This document contains no calculations or measurements, only machine-learned estimates of what each named method would give. Some random noise has been added.

Estimated HSE06 | the Cr_C substitutional defect adjacent to a vacancy in C | association energy (energy released on pairing, with all species neutral) | about 6.1 eV
Estimated segregation energy (dopant energy at the best interface site minus that inside the semiconductor) for interstitial Hf located at the Si(001)/W (bcc) boundary (remark: an idealized interface) (estimated r2SCAN): about -2.92 eV.
Estimated r2SCAN+rVV10 predicts the relaxed adhesion energy (work per area to split the interface, minimized over which surface keeps the impurity) for HfO2(001) (tetragonal zirconia structure) coated with Ta(110), with 5.2e14 atoms/cm² of P at the boundary (remark: this method failed a lab check: a work of adhesion's change between two substrates) to be 1.3 J/m2.
We report the estimated r2SCAN+rVV10 relaxed separation energy per unit area for CoAl(110)/TiSi2(001) (C54 structure) with H at a dose of 3.8e14 cm^-2 between film and substrate (remark: this method has passed no lab check, and failed one on pairs that react) as about 3.1 J/m².
System: Be at a site normally held by Ca and a single P atom replacing Ca side by side in CaF2; functional: estimated HSE06; binding energy (neutral pair relative to its separate neutral parts, positive if bound): about 1.4 eV.
Using estimated HSE06, we find that the defect-pair binding energy (all species neutral, positive for attraction) for an interstitial O atom paired with the Bi_O substitutional defect at nearest-neighbour distance in Al2O3 (C2/m) is 2.0 eV.
With estimated HSE06, the binding energy (cost of moving the two defects far apart, all species neutral) for the Ni-on-In substitution next to the Ni_i defect in bixbyite In2O3 is 1.3 eV.
For substitutional Ga on the Zr site with an interstitial C atom as its nearest neighbour in ZrO2, the estimated HSE06 neutral-pair binding energy is about 2.2 eV.
If you need the binding energy (drop in energy from two distant neutral defects to one neutral pair) for the Te monovacancy and substitutional Se on the Te site side by side in zinc-blende ZnTe, estimated HSE06 gives 0.4 eV.
Density functional theory with estimated HSE06 puts the complex binding energy (sum of the two neutral formation energies minus that of the neutral pair) for an empty F lattice site and the Ta-on-Ca substitution side by side in fluorite CaF2 at -1.22 eV.
We report the estimated HSE06 neutral binding energy (referenced to the two isolated neutral defects, positive if pairing is favoured) for the 1NN complex of an extra Mn atom between lattice sites with interstitial Ru in SiGe as 1.1 eV.
Here the pairwise binding energy for interstitial Li and the Mg_Si substitutional defect in adjacent positions in the silicon lattice (remark: all defects neutral) is given by estimated HSE06 as about 1.6 eV.
